compound; symmetry; system; functional; remark; result
AcScUO6; #163; Fe substituting for U; ML-r2SCAN with HSE06 band edges; further charges may be stable; transition level above valence band (+1/0) 0.94 eV
a-Si23.8Y9.4Al5.9O42.1N18.9; -; -; ML-DFT-HSE06; a learned potential made the glass; predicted gap with tail states 4.56 eV
film of Hf2Ni on SiGe(110); -; -; ML-r2SCAN with HSE06 band edges; this method failed a lab check; electron barrier 0.57 eV
junction between InxGa1−xAs (x = 0.25) and Cd0.3125Mg0.6875S0.3125Se0.6875 grown on In0.5Al0.5As(001); -; -; ML-HSE06 with spin–orbit coupling; this method failed a lab check; electron barrier from the first layer into the second 0.58 eV
a-(Ge0.79Si0.21)O2; -; -; ML-DFT-r2SCAN; a learned potential made the glass; static dielectric constant 5.16
amorphous germanium-silicon-tellurium-sulfur (47 at.% Ge, 14 at.% Si, 14 at.% Te and 25 at.% S); -; -; ML-r2SCAN+D3; a learned potential made the glass; formation energy -0.07 eV/atom
CsAlS2; I213; -; ML-DFT-r2SCAN; -; shear modulus 8.8 GPa
BaLa8Pt4; C2/m; -; ML-DFT-r2SCAN; -; plasma frequency 1.91 eV
amorphous Si18O82; -; -; ML-r2SCAN+D3; a learned potential made the glass; formation energy -2.67 eV/atom
TaMoFe; P4/nmm; (100) surface; ML-DFT-r2SCAN; -; work function 3.93 eV
tetragonal BaCu2O2(100)/rhombohedral RbLaO2(10-14) stack; -; -; ML-r2SCAN+rVV10; this method failed a lab check; work of separation 1.08 J/m²
a-(Te0.69Hf0.18Sn0.13)O2; -; -; ML-r2SCAN with HSE06's shift; "a learned potential made the glass; this method failed a lab check"; predicted Tauc gap 3.65 eV
Gd2Ag8Sb2Pd10Au; #139; -; ML-DFT-r2SCAN; -; bulk modulus 123 GPa
Ge2Se3S; Cm; S vacancy; ML-DD-RSH-CAM; further charges may be stable; transition level above valence band (0/-1) 2.53 eV
Ge4Si5O18; #15; -; ML-DFT-r2SCAN; -; predicted band gap 5.02 eV
Ba6Sb2PI3; #111; -; ML-r2SCAN and r2SCAN+rVV10; -; static permittivity 13.1